Ag2BaCaP2 [P-3m1] was studied in ML-r²SCAN, where its second-order elastic constant C44 equals 32.2 GPa.
TlBO3 [P-31m] was studied in ML-r2SCAN shifted to the HSE06 gap, where its refractive index at 589 nm (E ⊥ c) equals 2.16.
Within ML-r2SCAN+rVV10, SI [C2/m] is found to have a F_vib(600 K) of -212 meV per atom.
The (210) facet of Nowotny–Juza AsLiMg was studied in ML-r2SCAN+rVV10, where its occupied surface-state energy relative to the VBM equals 0.210 eV.
GaIrRh2 [I4/mmm] was studied in ML-r²SCAN, where its real part of the dielectric function at 633 nm equals -6.6.
Al3Au4IrSr2 [P-4m2] was studied in ML-r²SCAN, where its imaginary part of the interband dielectric function at 0.75 eV equals 54.
Within ML-r²SCAN, La3MgAl2In2Si4Au3 [Cm] is found to have an imaginary part of the interband dielectric function at 5 eV of 7.49.
Within ML-r2SCAN+rVV10, Ag3Ba2PdSb4 [P-4m2] is found to have an opaque-surface solar absorptance α_sol of 45.8 %.
Within ML-r2SCAN+U, BaCoO8P2 [R-3] (at 300 K) is found to have a median phonon group velocity (heat-carrying modes) of 2.87 km s⁻¹.
Within ML-r2SCAN shifted to the HSE06 gap, CuH2O8S2 [P21/c] is found to have a refractive-index anisotropy at 589 nm of 0.070.
NiO6PdSc2 [P21/c] was studied in ML-r2SCAN+U and HSE06, where its sub-gap reflectivity R equals 0.177.
Ca7N8Pt4Sr [P-1] was studied in ML-HSE, where its sub-gap reflectivity R equals 0.250.
Within ML-DD-RSH-CAM, the point defect H(i) in BiO4Sb [I41/a] (remark: further charges may be stable) is found to have a (+1/0) CTL below the CBM of 0.75 eV.
CeHoO6Pa [P-1] was studied in ML-r²SCAN, where its ρ_calc equals 8.93 g cm⁻³.
Within ML-r²SCAN, Ni3U2O9 [P-1] (at 300 K) is found to have a percentage of κ_lat carried by phonon coherences of 8.7.
Within ML-r²SCAN, RuSn2Y3 [P4/mmm] is found to have a dip reflectivity R_dip of 49.8 %.